Surrogate-model predictions

| formula | method | work per unit area to separate the interface into two free surfaces [J m-2] |
|---|---|---|
| P63/mmc Sr(10-10) on R-3m Y2C(10-14) | surrogate r²SCAN+rVV10 | 0.95 |